Machine-learning estimates, not calculations

At the ML-estimated r2SCAN+rVV10 level, B-terminated AlB2 (0001) covered by Pt (111) (remark: this method has passed no lab check, and failed one on pairs that react) shows an ideal work of separation of 3.05 J m-2.